# Approximate values from a learned model

niobium molybdenum nitride NbMo3N2 (P4mm, No. 99) by ML-hybrid DFT (HSE06) → predicted bandgap 0.00 eV
yavapaiite-type BaSn(PO4)2 by ML-GW (G0W0@HSE06) → predicted bandgap 7.81 eV
Ra5Sb4O15 (P-3m1, No. 164) by ML-DD-RSH-CAM with spin-orbit coupling → predicted bandgap 3.83 eV
LuAl3O6 (C2/c) by ML-hybrid DFT (HSE06) → predicted bandgap 6.20 eV
Tl2ReBr4Cl2 (C2/m) by ML-hybrid DFT (HSE06) → predicted bandgap 2.40 eV
Mn2AsTe2 (R-3m, No. 166) by ML-hybrid DFT (HSE06) → predicted bandgap 0.00 eV
NbH4BaN6O4 (P-1, No. 2) by ML-hybrid DFT (HSE06) → predicted bandgap 3.61 eV
yttrium gold niobium oxide YAuNbO (P4/nmm, No. 129) by ML-hybrid DFT (HSE06) → predicted bandgap 0.00 eV
LaGdFe2Cu2O7 (R3c, No. 161) by ML-hybrid DFT (HSE06) → predicted bandgap 2.59 eV
Ti2NiSn2As4PtAu2 (Pm) by ML-hybrid DFT (HSE06) → predicted bandgap 0.00 eV
MgZrAsPSe2 (P3m1, No. 156) by an ML model of an optimally tuned hybrid with spin-orbit coupling → predicted bandgap 0.71 eV
scheelite-type silver perrhenate by ML-DD-r2SCANH with spin-orbit coupling → predicted bandgap 4.30 eV
ordered Te0.5S1.5P (P-1, No. 2) by ML-hybrid DFT (HSE06) → predicted bandgap 2.03 eV
HgAlTeS (R-3, No. 148) by ML-hybrid DFT (HSE06) → predicted bandgap 1.36 eV
CaTeN2 (I-42d, No. 122) by an ML model of an optimally tuned hybrid with spin-orbit coupling → predicted bandgap 2.76 eV
Ag8Au(IrC4N4)7(CN)4 (Cm) by ML-hybrid DFT (HSE06) → predicted bandgap 3.09 eV